Approximate values: calculated results with some random noise added.

The predicted shift of the electron barrier for P for Si in plane 2 (site 4, with 1 Ni and 4 Si as neighbours) at a contact of amorphous Ni0.50Si0.50 on Si, sample 2, using approximate r2SCAN (Ansatz, unrelaxed), is -0.39 eV.
The approximate r2SCAN (VASP, unrelaxed, spin orbit: False) prediction for the shift of the electron barrier of the in-film In-on-Si substitution with 3 Ti and 3 Si neighbours at the a-Ti0.50Si0.50-on-Si contact (site 1, wide sample 5) is 0.06 eV.
The shift of the electron barrier obtained with approximate HSE06 (Ansatz, unrelaxed) for Se_Si at the a-Ti0.50Si0.50/Si contact (sample 14, plane 1, site 2, neighbours: 4 Ti, 3 Si) is -0.01 eV.
Applied to the boron impurity occupying silicon site 1 in plane 3, surrounded by 4 Si, at an amorphous Zr0.50Si0.50 contact on silicon (sample 1), approximate r2SCAN (VASP, relaxed) gives the shift of the electron barrier as about 0.6 eV.
For the indium impurity occupying silicon site 3 in plane 2, surrounded by 4 Si, at an amorphous Ti0.33Si0.67 contact on silicon (sample 4), the shift of the electron barrier expected from approximate HSE06 (Ansatz, unrelaxed) is about 0.54 eV.
If approximate r2SCAN (Ansatz, on VASP's structure) is used for Al for Ge in the film (site 17, with 5 Ti, 1 Ge and 3 Si as neighbours) at a contact of amorphous Ti0.50(Si,Ge)0.50 on Si0.5Ge0.5, wide sample 3, the resulting shift of the electron barrier is -0.01 eV.
With approximate HSE06 + SOC, the shift of the electron barrier for Ga_Si at the a-Ti0.50(Si,Ge)0.50/Si0.5Ge0.5 contact (sample 14, plane 4, site 1, neighbours: 2 Ge, 2 Si) is about 0.7 eV.
The approximate HSE06 (VASP, unrelaxed, k points: 4) functional places the shift of the electron barrier for the P impurity occupying Si site 2 in the amorphous Ti0.50Si0.50 contact film on Si (sample 8, neighbouring atoms: 2 Ti and 4 Si) at -0.08 eV.
